Machine-learning estimates, not calculations

{"compound": "LaTe(100) on Nb(100)", "method": "surrogate r2SCAN+rVV10", "interfacial work of separation [J/m2]": 2.12}
{"compound": "K2Se(111) on InS(010)", "method": "surrogate r2SCAN+rVV10", "interfacial work of separation [J/m2]": 0.3}